ML-r2SCAN+rVV10 gives 1L-antimonene supported on Pd(100) a unrelaxed work of separation of 2.37 J/m². ML-r²SCAN predicts that Nb$_{2}$TaTcN$_{2}$ (niobium tantalum technetium nitride) in I4/mmm has a formation energy of -1.01 eV/atom. ML-r2SCAN with hybrid band edges predicts that a-Lu$_{0.8}$Hf$_{0.2}$O$_{1.6}$/Si (remark: a learned potential made the glass; this method failed a lab check) has an electron barrier of 1.70 eV. ML-r2SCAN+rVV10 gives Sr$_{2}$BeSb$_{2}$ (strontium beryllium antimonide) in Pbcm a hole mass of 0.34 m_e. ML-r²SCAN gives the (12$\bar{3}$1) surface plane of Sr-Hg-Mg compound SrHg$_{4}$Mg in P$\bar{6}$ a surface energy of 0.52 J/m2. ML-HSE06 + SOC predicts that the In$_{0.6875}$Ga$_{0.3125}$As$_{0.75}$P$_{0.25}$/In$_{0.125}$Al$_{0.875}$P$_{0.75}$Sb$_{0.25}$ interface on InP(001) (remark: this method failed a lab check) has a hole barrier from the first layer into the second of 0.10 eV. ML-r2SCAN+rVV10 predicts that 1L-PdSe$_{2}$ supported on Ta$_{2}$Se has a unrelaxed work of separation of 0.37 J/m². ML-r²SCAN predicts that the (11$\bar{2}$1) surface plane of YAgGe (yttrium silver germanide) in P$\bar{6}$2m has an adsorption energy of S by r2SCAN of -2.62 eV. ML-HSE06 gives phosphorus at the nitrogen position (P$_\text{N}$) in C1 Cu1 N1 S1 in P6$_{3}$mc (remark: further charges may be stable) a transition level above valence band (+1/0) of 0.04 eV. ML-r2SCAN and r2SCAN+rVV10 gives Re1 S3 Se3 V1 W1 in P6$_{3}$ an electronic permittivity of 11.9. ML-r2SCAN+rVV10 gives amorphous Cu85Ga15 oxynitride with 42% N (remark: a learned potential made the glass) a density of 5.34 g/cm³. ML-r2SCAN+rVV10 gives the (112) surface of SnTe3 in P4/mmm a work function of 4.67 eV. ML-r2SCAN+rVV10 predicts that Hg4Te3S in P-43m has a formation energy of -0.14 eV/atom. ML-r2SCAN+rVV10 with HSE06 band edges gives C2/c Nb$_{2}$O$_{5}$(111) contacted by P6$_{3}$/mmc C(0001) (remark: this method failed a lab check) an electron barrier of 0.57 eV. ML-r²SCAN gives a crystalline WC/a-HfSiO$_{4}$ stack (remark: a learned potential made the glass; this method failed a lab check) an effective work function of 4.52 eV. ML-HSE06 predicts that Be3 Se2 Te1 in Imm2 has an estimated band gap of 2.90 eV.